Machine-learning estimates, not calculations

P21/c Pd7Se2(001) on Pnma Cr3C2(001); estimated r²SCAN+rVV10; work of separation per unit area: 3.66 J m⁻²
I41/amd YSi2(001) on Im-3m Cs(100); estimated r²SCAN+rVV10; work of separation per unit area: 1.07 J m⁻²
B2 TbZn(111)/cubic PrH2(111) junction; estimated r²SCAN+rVV10; work of separation per unit area: 1.86 J m⁻²
I41md TaAs(103) on Fm-3m Rh(100); estimated r²SCAN+rVV10; work of separation per unit area: 3.77 J m⁻²
cubic ZrB12(110)/orthorhombic Cu2GeTe3(010) junction; estimated r²SCAN+rVV10; work of separation per unit area: 1.54 J m⁻²
cubic VN(100)/B1 LaBi(100) junction; estimated r²SCAN+rVV10; work of separation per unit area: 1.09 J m⁻²
orthorhombic PbO(100)/orthorhombic NdBO3(011) junction; estimated r²SCAN+rVV10; work of separation per unit area: 0.64 J m⁻²
face-centered cubic Rh(110)/orthorhombic SrBi2Ta2O9(100) junction; estimated r²SCAN+rVV10 (remark: this method failed a lab check: work of separation); work of separation per unit area: 1.92 J m⁻²
P63/mmc Sr(0001) on Pm-3m HfIr3(111); estimated r²SCAN+rVV10; work of separation per unit area: 2.52 J m⁻²
hexagonal AuSn(10-11)/trigonal MgCl2(0001) junction; estimated r²SCAN+rVV10 (remark: this method failed a lab check: work of separation); work of separation per unit area: 0.22 J m⁻²
cubic Rb2PtCl6(110)/cubic AlAs(110) junction; estimated r²SCAN+rVV10; work of separation per unit area: 0.44 J m⁻²
orthorhombic Pd3S(001)/cubic KBr(110) junction; estimated r²SCAN+rVV10 (remark: this method failed a lab check: work of separation); work of separation per unit area: 0.67 J m⁻²
α-Ti3AlC2(0001)/B2 HoHg(111) junction; estimated r²SCAN+rVV10; work of separation per unit area: 3.06 J m⁻²
rhombohedral KLaO2(0001)/cubic GaP(111)A junction; estimated r²SCAN+rVV10; work of separation per unit area: 0.41 J m⁻²
Fm-3m Cu(111) on P-421m BaSe3(101); estimated r²SCAN+rVV10 (remark: this method failed a lab check: work of separation); work of separation per unit area: 1.14 J m⁻²
Sc(0001) on top of Si-terminated W5Si3-structured Mo5Si3(110); estimated r²SCAN+rVV10 (remark: this method has passed no lab check, and failed one on pairs that react); interface separation energy: 3.59 J m⁻²
cubic ZrC(100)/cubic Rb2Se(110) junction; estimated r²SCAN+rVV10 (remark: this method failed a lab check: work of separation); work of separation per unit area: 0.47 J m⁻²
tetragonal TiSb2(110)/tetragonal FePd(001) junction; estimated r²SCAN+rVV10; work of separation per unit area: 3.32 J m⁻²
tetragonal FePt(001)/monoclinic Ga2O3(100) junction; estimated r²SCAN+rVV10 (remark: this method failed a lab check: work of separation); work of separation per unit area: 1.12 J m⁻²
monoclinic CoGe(110)/rhombohedral Sb2TeSe2(0001) junction; estimated r²SCAN+rVV10 (remark: this method failed a lab check: work of separation); work of separation per unit area: 1.14 J m⁻²
CuPd(110) on CaTiO3(100) (orthorhombic perovskite structure); estimated r²SCAN+rVV10 (remark: this method failed a lab check: a work of adhesion's change between two substrates); interface separation energy: 1.09 J m⁻²
face-centered cubic Au(110)/hexagonal Zr(0001) junction; estimated r²SCAN+rVV10; work of separation per unit area: 3.98 J m⁻²
tetragonal YSi2(103)/cubic TaN(100) junction; estimated r²SCAN+rVV10; work of separation per unit area: 1.76 J m⁻²
hexagonal WB2(0001)/orthorhombic PtSi(100) junction; estimated r²SCAN+rVV10; work of separation per unit area: 4.46 J m⁻²